Machine-learning estimates, not calculations

diamond (C), interstitial Cu next to interstitial Mn by ML-estimated HSE06 -> binding energy (positive if they attract) (Cu_i(0) + Mn_i(0) → Cu_i–Mn_i(0)) 2.97 eV
4H-SiC in P63mc, C on Si's site next to interstitial Cu by estimated HSE06 -> binding energy with the Fermi level at mid-gap 0.79 eV
monoclinic HfO2 in P21/c, nearest-neighbor pair of a copper atom at an interstitial site and niobium at a hafnium site by ML-HSE06 -> binding energy (positive if they attract) (Nb_Hf(-1) + Cu_i(-1) → Nb_Hf–Cu_i(-2)) 0.2 eV
wurtzite GaN in P63mc, complex of Ag replacing a Ga atom and a F interstitial by ML-estimated HSE06 -> pair binding energy for a Fermi level at mid-gap 0.22 eV
HfZrO4 in Pc, complex of copper replacing a zirconium atom and lanthanum at a hafnium site, an ordered alloy by ML-predicted HSE06 -> fixed-charge binding energy for Cu_Zr(+1) + La_Hf(0) → Cu_Zr–La_Hf(+1) 1.31 eV
monoclinic ZrO2, gallium in place of one zirconium atom next to a V_Zr vacancy by ML-predicted HSE06 -> fixed-charge binding energy for Ga_Zr(+1) + v_Zr(0) → Ga_Zr–v_Zr(+1) 1.22 eV
quartz (SiO2) in P3221, complex of Sr in place of one Si atom and a Na atom at an interstitial site by surrogate HSE06 -> reaction energy gain for Sr_Si(+1) + Na_i(+1) → Sr_Si–Na_i(+2) 0.26 eV